Rh8Ag in I4/mmm; ML-r2SCAN; reflectance at 650 nm: 80.2 %